# Properties predicted by machine learning for real and hypothetical materials

With an ML model of a dielectric-dependent hybrid + SOC, we obtain for NaNbO3/SrZr0.75Ti0.25O3 on La0.5Y0.5ScO3(001) (remark: this method failed a lab check) a valence band lineup (NaNbO<sub>3</sub> measured from SrZr<sub>0.75</sub>Ti<sub>0.25</sub>O<sub>3</sub>) of 0.43 eV.
Calculations on the Ba<sub>0.5</sub>Pb<sub>0.5</sub>Hf<sub>0.25</sub>Ti<sub>0.75</sub>O<sub>3</sub>/SrHf<sub>0.25</sub>Ti<sub>0.75</sub>O<sub>3</sub> interface on a (001) SrHfO<sub>3</sub> substrate with an ML model of a dielectric-dependent hybrid + SOC (remark: this method failed a lab check) yield a valence band lineup (Ba<sub>0.5</sub>Pb<sub>0.5</sub>Hf<sub>0.25</sub>Ti<sub>0.75</sub>O<sub>3</sub> measured from SrHf<sub>0.25</sub>Ti<sub>0.75</sub>O<sub>3</sub>) of 0.43 eV.
Calculations on the KNb<sub>0.5</sub>Sb<sub>0.5</sub>O<sub>3</sub>/K<sub>0.5</sub>Na<sub>0.5</sub>NbO<sub>3</sub> interface on a (001) SrTiO<sub>3</sub> substrate with an ML model of a dielectric-dependent hybrid + SOC (remark: this method failed a lab check) yield a valence band lineup (KNb<sub>0.5</sub>Sb<sub>0.5</sub>O<sub>3</sub> measured from K<sub>0.5</sub>Na<sub>0.5</sub>NbO<sub>3</sub>) of -0.48 eV.
With an ML model of a dielectric-dependent hybrid + SOC, we obtain for the β-Al<sub>0.25</sub>In<sub>0.5</sub>Ga<sub>1.25</sub>O<sub>3</sub>/β-AlIn<sub>0.25</sub>Ga<sub>0.75</sub>O<sub>3</sub> interface on a (−201) β-In<sub>0.5</sub>Ga<sub>1.5</sub>O<sub>3</sub> substrate (remark: this method failed a lab check) a valence band lineup (β-Al<sub>0.25</sub>In<sub>0.5</sub>Ga<sub>1.25</sub>O<sub>3</sub> measured from β-AlIn<sub>0.25</sub>Ga<sub>0.75</sub>O<sub>3</sub>) of 0.32 eV.